Estimates for ideal, clean interfaces

When the anti-ThCr2Si2-type Gd₂BiO₂ (101)/cubic NiAl (110) interface is calculated with ML-predicted r²SCAN+rVV10, the work of separation W_sep is 1.2 J/m2.
We ran ML-predicted r²SCAN+rVV10 on the monoclinic TaSb₂ (201̄)/face-centered cubic Pt (100) interface and found that its work of separation W_sep is 3.1 J/m2.
When the rhombohedral SrSn₂As₂ (0001)/chalcopyrite CuInTe₂ (110) interface is calculated with ML-predicted r²SCAN+rVV10 (remark: this method failed a lab check: work of separation), the work of separation W_sep is 0.3 J/m2.
We ran ML-predicted r²SCAN+rVV10 on Pm-3m YMg(100) on I-4 Cu2ZnSnS4(100) (remark: this method failed a lab check: work of separation) and found that its work of separation W_sep is 3.8 J/m2.